# Estimates from a network trained on simulations for known or invented materials (not calculations)

According to ML-r2SCAN+U, with HSE06's ε∞, monoclinic MnMgCa4Cl12 (P21) has a static relative permittivity of 8.0.
At the ML-r2SCAN level, the (001) surface plane of orthorhombic Ga4Co3Li (Pmmm) shows a specific surface energy of 1.04 J m-2.
At the ML-BEEF-vdW, on RPBE's structures level, the (111) surface plane of triclinic CuGaMnSrS4 (P-1) shows an E_ads(S) from BEEF-vdW of 0.02 eV.
According to ML-r2SCAN+rVV10 with HSE06 band edges, C on As's site in AgGa2AsSe2 (I-4m2) (remark: further charges may be stable) has an acceptor ionization energy (−/0) of 0.04 eV.
At the ML-r2SCAN level, the (-212) surface plane of triclinic Sn15MnBi16O56 (P-1) shows a valence band maximum below the vacuum level of 5.86 eV.
At the ML-r2SCAN level, the (11-1) surface plane of monoclinic SrBi4O9 (P2/c) shows a specific surface energy of 0.57 J m-2.
According to ML-r2SCAN, the (0001) surface plane of rhombohedral Bi3B4O (R-3m) has a work function Φ of 4.04 eV.
At the ML model of a dielectric-dependent hybrid with spin–orbit coupling level, the SrZrxHf1−xO3 (x = 0.75)/BaZrO3 heterojunction, strained to Ba0.5Ca0.5ZrO3 (001) (remark: this method failed a lab check) shows a conduction band offset of BaZrO3 with respect to SrZr0.75Hf0.25O3 of -0.61 eV.
At the ML-r2SCAN level, a solid solution of technetium in platinum at a temperature of 400 K shows a free energy change per solute atom on segregation from the bulk to grain boundaries of 0.00 eV.
According to an ML model of a dielectric-dependent hybrid with spin–orbit coupling, the Ba0.5Pb0.5Zr0.5Hf0.5O3/LaScxY1−xO3 (x = 0.25) heterojunction, strained to PbHfO3 (001) (remark: this method failed a lab check) has a valence band offset of Ba0.5Pb0.5Zr0.5Hf0.5O3 with respect to LaSc0.25Y0.75O3 of 0.39 eV.
According to ML-r2SCAN, cubic Ru4NiSb12 (Im-3) has an average linear thermal expansion coefficient at 300 K of 8.4 ×10⁻⁶ K⁻¹.
At the ML-r2SCAN+U level, orthorhombic Zn2V2CaO8 (Cmcm) (at 300 kelvin) shows a κL (isotopically pure) of 2.53 W/m-K.